crystal; symmetry; theory; α_V/3 at 300 K (r2SCAN) [×10⁻⁶ K⁻¹]
Ca2Mn2Ga6CuRu3; Fmm2; ML-r²SCAN, quasi-harmonic to first order; 12.1